{"compound": "MgS2O7", "space_group": "P-1", "system": "(01-1) surface, from the bulk band edges", "method": "ML-r²SCAN", "VBM depth below vacuum [eV]": 9.5}
{"compound": "NiTi4O10", "space_group": "I4_1/a, No. 88", "system": "(130) slab, from the bulk band edges", "method": "ML-r²SCAN", "VBM depth below vacuum [eV]": 7.4}
{"compound": "AsScO4", "space_group": "R3, No. 146", "system": "(0001) slab, from the bulk band edges", "method": "ML-HSE06", "VBM depth below vacuum [eV]": 9.3}
{"compound": "Y2Mo4O15", "space_group": "P2_1/c, No. 14", "system": "(011) slab, from the bulk band edges", "method": "ML-r²SCAN", "VBM depth below vacuum [eV]": 8.4}